CaYNiF7 [P21]
functional: ML-r2SCAN+U
mass-specific isochoric heat capacity at 298 K: 0.67 J/(g K)

Rb9PuCdAg5S10 [P-1]
functional: ML-r2SCAN+rVV10
ΘD from the first moment of the phonon DOS: 240 K

InNiH glass (atomic ratio In:Ni:H = 52:18:30, mass density 2.366 g cm⁻³)
functional: ML-r2SCAN+rVV10
remark: a learned potential made the glass
mean bond distance: 2.35 Å

PdIr2SnGe2 [P63/mmc, no. 194]
functional: ML-r2SCAN meta-GGA
Young's modulus E: 160 GPa

Ra3(PS4)2 [R-3m]
functional: ML-r2SCAN shifted to the HSE06 gap
photon energy hν at the 10 per micron onset of direct absorption: 4.3 eV

ordered Sr0.5Ca0.5O [P-3c1, no. 165], at T = 300 K
functional: ML-r2SCAN+rVV10
c-axis lattice thermal conductivity: 7 W/m-K

Ti6TaZn5 [Immm, no. 71]
functional: ML-r2SCAN meta-GGA
electrical resistivity times electron MFP: 24 ×10⁻¹⁶ Ω m²

Pd9CuAu2 [P4/mmm, no. 123]
functional: ML-r2SCAN meta-GGA
hyperbolic spectral bandwidth Δ(ħω): 0.00 eV